Learned estimates of DFT results for known or invented materials

With an ML model of the study of adsorption in HSE06 (starting from r2SCAN's structures), we obtain for an Y2Co9Si(0 0 1) slab (Immm, No. 71) an adsorption energy of S by HSE06 of -3.0 eV.
Calculations on K3NaTe2 (Ibam) with ML-r2SCAN+rVV10 yield a hole mass of 4 m_e.
Calculations on ML HfSe2 on an Ir(110) electrode with ML-r2SCAN+rVV10 with HSE06 band edges (remark: this method failed a lab check) yield an electron barrier of 0.4 eV.
With ML-r2SCAN+rVV10, quasi-harmonic to first order, we obtain for In2Ga3Ge2S6 (Im-3, No. 204) a mean linear thermal expansion at 300 K by r2SCAN of 11 10⁻⁶/K.
Calculations on PtSnO4 (C2/m, No. 12) with ML-r2SCAN+rVV10 yield an electron effective mass of 0.9 m_e.
With ML-r2SCAN, we obtain for amorphous Si59Mg41 oxynitride with 51% N (remark: a learned potential made the glass) a static dielectric constant of 9.
With ML-RPBE, we obtain for an Ir3ZnGe2(1 0 0) slab (Cmmm, No. 65) an adsorption energy of O by RPBE of 1.0 eV.
Calculations on a TmScMn6S9(10-12) slab (P-31m, No. 162) with ML-r2SCAN (remark: 4f levels left out) yield an ionization potential of 5.1 eV.
Calculations on a dilute Al solute in Cr (Im-3m) with ML-r2SCAN yield a heat of solution from its element of -0.4 eV.
Calculations on Tc22H18CdSb8O8 (P-1, No. 2) with ML-r2SCAN+rVV10 yield a bulk modulus of 75 GPa.
Calculations on Bi on Ba's site in BaMg2Bi2 (P-3m1) with ML-r2SCAN+rVV10 with HSE06 band edges (remark: further charges may be stable) yield a transition level above valence band (+1/0) of 0.6 eV.
With ML-r2SCAN+rVV10, we obtain for Nb2P3CS16 (P1, No. 1) an estimated band gap of 0.7 eV.